# A fitted model's guesses for possibly hypothetical materials

[ML-r2SCAN] orthorhombic Ga₂CoAuAl₄ (Amm2): formation energy = -0.27 eV per atom
[ML-r2SCAN+U] tetragonal ScNi₂CO₅ (I4₁/amd): shear modulus = 61 GPa
[ML-r2SCAN] tetragonal La₂NiAu₁₀ (I4/mmm): plasma frequency = 3.68 eV
[ML-r2SCAN] orthorhombic Mg₂Mo₆N₉ (Cmcm): shear modulus = 166 GPa
[ML-r2SCAN] InRh4S8 (F-43m): bulk modulus = 77 GPa
[ML-r2SCAN] Sr3AlP3 (Pnma), (011) surface: surface energy = 0.66 J/m²
[ML-r2SCAN] RaSr2(O2)3 (P-1): estimated band gap = 3.33 eV
[ML-r2SCAN] ScGa₃ in contact with GaSb(110): interface energy = 0.64 J/m²
[ML-r2SCAN] amorphous HfO₂/IrPd interface (remark: a learned potential made the glass; this method failed a lab check): effective work function = 4.76 eV
[ML-r2SCAN+rVV10] Cs3TlInSbSe3 (P42/nmc): hole mass = 0.75 m_e
[ML-r2SCAN] cubic HfTiW₄ (F4̄3m): formation energy = -0.07 eV per atom
[ML-r2SCAN with hybrid band edges] amorphous ZnO on Si (remark: a learned potential made the glass; this method failed a lab check): electron barrier = -0.93 eV